Surrogate-model predictions

According to ML-HSE06, the Al_Hf-Si_Hf complex in HfSiO4 [I41/amd] (remark: shallow levels aren't counted) has a +1/0 ionization level above the VBM of 0.73 eV.